Ca2PdGe2O7 [I4/mmm] by ML-r2SCAN → crystal density 5.08 g/cm3
Ta2WRu5B2 [P4/mbm] by ML-r2SCAN → atomic volume 13.0 A^3/atom
NiIr3Pt4 [C2/m] by ML-r2SCAN → magnitude of the spin polarisation of the Fermi-level density of states 2.6 %
Zr3TaS8 [R-3m] by ML-r2SCAN+rVV10 → interband ε_2 at 0.75 eV 0.398
ordered ZnSn0.5Si0.5P2 [I-4] by ML-r2SCAN → maximum shear piezoelectric coefficient d 1.02 pC/N
Sr3Mg18Zn11Pt2 [C2/m] by ML-r2SCAN → reflectivity for light of wavelength 550 nm 73.5 %
Ga3YMg4 [P6_3/mcm] by ML-r2SCAN → interband ε_2 at 2 eV 26.6
ScMgGaGe2 [P3m1] by ML-r2SCAN → interband ε_2 at 5 eV 9.6
Sc3Ga2Te6 [Cmmm] by ML-r2SCAN+rVV10 → shear wave velocity 2.13 km s⁻¹
CHLiO2 [C2/c] by ML-r2SCAN+rVV10 → pressure derivative of the band gap -71 meV/GPa
Cr(110)/MgO(100) contact, fit 2 by ML-r2SCAN+rVV10 with HSE06 band edges (remark: this method failed a lab check) → p-type barrier height 3.72 eV
La2Y2Fe4Si5 [R-3m] by ML-r2SCAN → crystal density 5.47 g/cm3
Au8BiGe2 [P2/m] by ML-r2SCAN → absorption cross section per unit volume of a small sphere in water from 700 to 1350 nm 3.08 μm²/μm³
C10H11BrO2 [P21] by ML-r2SCAN+rVV10 → Debye-averaged speed of sound 1.93 km s⁻¹
Sr2BiCoMnO7 [Cm] by ML-r2SCAN+U → ν 0.283
Ba5Ag3 [Cmmm] by ML-r2SCAN → net magnetization 0.022 Bohr magnetons per atom